Rough figures, taken from calculations and perturbed at random

Formula, Space group, Case, Functional, Remark, Result
zinc telluride, F-43m, "vacancy-assisted diffusion of substitutional P on Te sites, zinc-blende, q=+1", approximate r2SCAN meta-GGA, -, three-dimensional migration energy 2.32 eV
silicon carbide, P6_3mc, "Mn diffusing interstitially, 4H, q=+1", approximate HSE06 hybrid DFT, "The lowest form's or the saddle's largest moves, in the smaller cell and then in HSE06, add up to over 0.8 Å, so HSE06's value is less sure; At the highest saddle the closed shell isn't the lowest electronic state; If the spin changes on the way, to 2 unpaired electrons, the barrier in r2SCAN in the smaller cell could be as low as 3.01 eV; If the spin changes on the way, to 4 unpaired electrons, the barrier in r2SCAN could be as low as 2.41 eV; If the spin changes on the way, to 4 unpaired electrons, the barrier in HSE06 could be as low as 2.28 eV", Em in the (0 0 1) plane 3.53 eV
gallium oxide, C2/m, "P diffusing interstitially, β-phase, q=+5", approximate r2SCAN meta-GGA, "In r2SCAN a form with the displaced host atom further from the guest, or the host further rearranged, lies up to 0.2 eV below the lowest compact form", barrier to migration in the [0 1 0] direction 2.16 eV
calcium fluoride, Fm-3m, "Sb diffusing interstitially, fluorite-type, q=-1", approximate r2SCAN meta-GGA, "The lowest form's or the saddle's largest moves, in the smaller cell and then in HSE06, add up to over 0.8 Å, so HSE06's value is less sure", three-dimensional migration energy 0.5 eV
gallium antimonide, F-43m, "N diffusing interstitially, zinc-blende, q=0, unpaired electrons: 1", approximate r2SCAN meta-GGA, "The search reached its limit of time before it had tried every likely hop, so a lower path is likelier than usual; The final single points moved r2SCAN's barrier by +0.23 eV, so it depends on the k-points, or on which electronic state a run finds", three-dimensional migration energy 0.69 eV
alumina, C2/m, "La diffusing interstitially, θ-phase, q=+3", approximate r2SCAN meta-GGA, -, barrier to migration in the [0 1 0] direction 1.67 eV
yttrium oxyfluoride, R-3m, "W diffusing interstitially, rhombohedral, q=+2", approximate r2SCAN meta-GGA, "In r2SCAN the search met a form with two or more host atoms on other elements' sites, 3.1 eV under the path's top", Em in the (0 0 1) plane 4.2 eV
zinc oxide, P6_3mc, "Ta diffusing interstitially, wurtzite, q=+3", approximate r2SCAN meta-GGA, "In r2SCAN a form with the displaced host atom further from the guest, or the host further rearranged, lies up to 0.6 eV below the lowest compact form; In r2SCAN, at the highest saddle, a mostly filled level lies 0.18 eV above the host's conduction edge, so with that method's gap the defect may not hold this charge there", Em in the (0 0 1) plane 1.03 eV
lanthanum aluminate, R-3c, "vacancy-assisted diffusion of substitutional F on O sites, rhombohedral, q=+1", approximate r2SCAN meta-GGA, At the highest saddle the closed shell isn't the lowest electronic state, three-dimensional migration energy 2.78 eV
SiO2, P3221, "Br migration by the interstitial mechanism, α-quartz, charge -1", approximate r2SCAN meta-GGA, "The lowest form's or the saddle's largest moves, in the smaller cell and then in HSE06, add up to over 0.8 Å, so HSE06's value is less sure", barrier to migration in the [0 0 1] direction 0.28 eV
germanium dioxide, P4_2/mnm, "Zn diffusing interstitially, rutile, q=+2", approximate r2SCAN meta-GGA, -, barrier to migration in the [0 0 1] direction 0.5 eV
C, Fd-3m, "Fe migration by the interstitial mechanism, diamond-cubic, charge 0, unpaired electrons: 2", approximate r2SCAN meta-GGA, -, three-dimensional migration energy 0.69 eV